Machine-learning estimates, not calculations

According to ML-estimated r²SCAN+rVV10, the Rh (001)/Mg-ended KMgF3 (001) interface (remark: this method failed a lab check: a work of adhesion's change between two substrates) has a work of separation of 0.6 J m⁻².
At the ML-estimated r²SCAN+rVV10 level, tetragonal ZrSiSe (001) deposited on tetragonal Mo2B (211) shows a work of separation of 1.6 J m⁻².